Estimates for ideal, clean interfaces

ML-predicted r²SCAN+rVV10 run on ZrGe2 (010) [Cmcm]/Cu6Sn5 (001) [C2/c] interface finished: interface separation energy = 2.2 J/m^2
ML-predicted r²SCAN+rVV10 run on Ta3Al2C (110) [P4132]/Pt (110) [Fm-3m] interface finished: interface separation energy = 6.2 J/m^2
ML-predicted r²SCAN+rVV10 run on Y (0001)/YVO4 (110) (remark: this method failed a lab check: a work of adhesion's change between two substrates) finished: work of interfacial separation per unit area = 2.2 J/m^2
ML-predicted r²SCAN+rVV10 run on BaMoO3 (111) [Pm-3m]/Au (111) [Fm-3m] interface finished: interface separation energy = 2.5 J/m^2
ML-predicted r²SCAN+rVV10 run on TiN (001)/B2O3 (01−11) (remark: this method failed a lab check: a work of adhesion's change between two substrates) finished: work of interfacial separation per unit area = 0.8 J/m^2
ML-predicted r²SCAN+rVV10 run on NbIr3 (110) [Pm-3m]/BaZnF4 (110) [Cmc21] interface (remark: this method failed a lab check: work of separation) finished: interface separation energy = 1.8 J/m^2
ML-predicted r²SCAN+rVV10 run on Na (110)/Y-terminated YB2 (0001) (remark: this method has passed no lab check, and failed one on pairs that react) finished: work of interfacial separation per unit area = 0.9 J/m^2
ML-predicted r²SCAN+rVV10 run on VRh3 (111) [Pm-3m]/TiO2 (101) [P42/mnm] interface (remark: this method failed a lab check: work of separation) finished: interface separation energy = 2.2 J/m^2
ML-predicted r²SCAN+rVV10 run on Al3Sc (111)/MoSi-terminated Mo3Si (001) (remark: this method has passed no lab check, and failed one on pairs that react) finished: work of interfacial separation per unit area = 3.2 J/m^2
ML-predicted r²SCAN+rVV10 run on FePt (101) [P4/mmm]/Ta3Al2C (100) [P4132] interface finished: interface separation energy = 3.7 J/m^2
ML-predicted r²SCAN+rVV10 run on Cr (110) [Im-3m]/Pb2ZrTiO6 (100) [I4mm] [perovskite (110)] interface (remark: this method failed a lab check: work of separation) finished: interface separation energy = 2.5 J/m^2
ML-predicted r²SCAN+rVV10 run on Ba2ZrS4 (001) [I4/mmm]/K2PdCl6 (111) [Fm-3m] interface finished: interface separation energy = 0.5 J/m^2
ML-predicted r²SCAN+rVV10 run on YPtSb (100) [F-43m]/Ca3SnO (100) [Pm-3m] interface finished: interface separation energy = 1.2 J/m^2
ML-predicted r²SCAN+rVV10 run on Nb5B6 (010) [Cmmm]/In (101) [I4/mmm] interface finished: interface separation energy = 2.9 J/m^2
ML-predicted r²SCAN+rVV10 run on P63/mmc Ti2GaN(0001) on Fd-3m YPt2(111) finished: interface separation energy = 4.8 J/m^2
ML-predicted r²SCAN+rVV10 run on Ag (100) [Fm-3m]/KErS2 (0001) [R-3m] interface (remark: this method failed a lab check: work of separation) finished: interface separation energy = 0.3 J/m^2
ML-predicted r²SCAN+rVV10 run on Ta2Ni (110) [I4/mcm]/MgGeO3 (110) [C2/c] interface (remark: this method failed a lab check: work of separation) finished: interface separation energy = 2.4 J/m^2
ML-predicted r²SCAN+rVV10 run on CoSn2 (100) [I4/mcm]/Ag (111) [Fm-3m] interface finished: interface separation energy = 1.6 J/m^2
ML-predicted r²SCAN+rVV10 run on LaRu2 (111) [Fd-3m]/NbSe2 (0001) [P63/mmc] interface finished: interface separation energy = 2.1 J/m^2
ML-predicted r²SCAN+rVV10 run on LiNbO3 (11-20) [R3c]/Sr4P2O (101) [I4/mmm] interface finished: interface separation energy = 1.2 J/m^2
ML-predicted r²SCAN+rVV10 run on P-3m1 Ag2F(10-10) on F-43m CuI(110) (remark: this method failed a lab check: work of separation) finished: interface separation energy = 0.6 J/m^2
ML-predicted r²SCAN+rVV10 run on RuAl (110)/ZnGa2O4 (001) (remark: this method failed a lab check: a work of adhesion's change between two substrates) finished: work of interfacial separation per unit area = 1.4 J/m^2
ML-predicted r²SCAN+rVV10 run on Pmmn Cu3Al(021) on P63/mmc Be(10-11) finished: interface separation energy = 3.1 J/m^2
ML-predicted r²SCAN+rVV10 run on Ru (10-11) [P63/mmc]/AuI (001) [P42/ncm] interface (remark: this method failed a lab check: work of separation) finished: interface separation energy = 1.3 J/m^2